Surrogate-model predictions

Task: estimate the surrogate hybrid DFT (HSE06) result for the complex formed by Sr on the Hf site and Se on the O site in hafnia (Pca2_1, no. 29).
Answer: E_bind for neutral defects (positive = bound) 2.57 eV